Surrogate-model predictions

Q: What does estimated r2SCAN+rVV10 give for a film of tetragonal YSi2 (001) on cubic LaZn (100)?
A: The W_sep is 2.6 J/m2.

Task: estimate the estimated r2SCAN+rVV10 result for a film of hexagonal Tc (0001) on orthorhombic SrCaGe (001) (remark: this method failed a lab check: work of separation).
Answer: W_sep 2.1 J/m2

Task: estimate the estimated r2SCAN+rVV10 result for a film of tetragonal ZnF2 (100) on cubic PbTe (110).
Answer: W_sep 0.7 J/m2

Q: What does estimated r2SCAN+rVV10 give for the Fe (110)/Si-terminated W5Si3 (110) interface (remark: this method has passed no lab check, and failed one on pairs that react)?
A: The W_sep is 4.4 J/m2.

Q: What does estimated r2SCAN+rVV10 give for a film of tetragonal Ba2SnO4 (001) on MoSi2-type OsAl2 (101)?
A: The W_sep is 1.7 J/m2.

Task: estimate the estimated r2SCAN+rVV10 result for the Na (110)/ZnAl2O4 (001) interface (remark: this method failed a lab check: a work of adhesion's change between two substrates).
Answer: W_sep 1.1 J/m2

Task: estimate the estimated r2SCAN+rVV10 result for a film of tetragonal Sr4As2O (001) on trigonal CaZn2As2 (0001).
Answer: W_sep 1.2 J/m2

Q: What does estimated r2SCAN+rVV10 give for a film of hexagonal YB2 (10-11) on tetragonal Ca4Sb2O (001) (remark: this method failed a lab check: work of separation)?
A: The W_sep is 1 J/m2.

Q: What does estimated r2SCAN+rVV10 give for I-4 Zr3Te(100) on P4/nmm HfSiS(001)?
A: The W_sep is 1.6 J/m2.

Q: What does estimated r2SCAN+rVV10 give for a film of monoclinic Ni3Sn4 (100) on hexagonal WC (10-11)?
A: The W_sep is 3.5 J/m2.

Q: What does estimated r2SCAN+rVV10 give for a film of face-centered cubic Ag (111) on rhombohedral ZnTiO3 (0001) (remark: this method failed a lab check: work of separation)?
A: The W_sep is 1.1 J/m2.

Q: What does estimated r2SCAN+rVV10 give for P63/mmc Mg(0001) on P63/mmc CuS(0001)?
A: The W_sep is 1.7 J/m2.

Task: estimate the estimated r2SCAN+rVV10 result for a film of hexagonal MoC (10-11) on cubic ScS (100).
Answer: W_sep 2.7 J/m2

Task: estimate the estimated r2SCAN+rVV10 result for a film of cubic Fe (110) on trigonal SrMg2As2 (10-11) (remark: this method failed a lab check: work of separation).
Answer: W_sep 1.4 J/m2

Task: estimate the estimated r2SCAN+rVV10 result for a film of zinc-blende ZnTe (110) on hexagonal Na3P (0001).
Answer: W_sep 0.3 J/m2

Task: estimate the estimated r2SCAN+rVV10 result for Fd-3m ZrW2(110) on I4/mmm TiGa3(001).
Answer: W_sep 4 J/m2

Task: estimate the estimated r2SCAN+rVV10 result for a film of hexagonal LaCu2 (0001) on CsCl-type NdCd (111).
Answer: W_sep 2.4 J/m2

Task: estimate the estimated r2SCAN+rVV10 result for a film of hexagonal Mg (0001) on α-CdP2 (100) (remark: this method failed a lab check: work of separation).
Answer: W_sep 0.9 J/m2

Q: What does estimated r2SCAN+rVV10 give for the Ba (110)/brookite-structured TiO2 (001) interface (remark: this method failed a lab check: a work of adhesion's change between two substrates)?
A: The W_sep is 1.7 J/m2.

Q: What does estimated r2SCAN+rVV10 give for the Al (001)/quartz-structured GeO2 (0001) interface (remark: this method failed a lab check: a work of adhesion's change between two substrates)?
A: The W_sep is 0.3 J/m2.

Q: What does estimated r2SCAN+rVV10 give for a film of hexagonal Ti (10-11) on α-Ti2Se (010)?
A: The W_sep is 3.7 J/m2.

Task: estimate the estimated r2SCAN+rVV10 result for P63/mmc Ru(0001) on I-42m Cu2ZnGeS4(103) (remark: this method failed a lab check: work of separation).
Answer: W_sep 2.5 J/m2

Q: What does estimated r2SCAN+rVV10 give for P6/mmm MgB2(10-11) on Pnma CaH2(001) (remark: this method failed a lab check: work of separation)?
A: The W_sep is 1.3 J/m2.

Task: estimate the estimated r2SCAN+rVV10 result for P63/mmc Pt2Si3(0001) on P6/mmm YB2(10-11).
Answer: W_sep 3.1 J/m2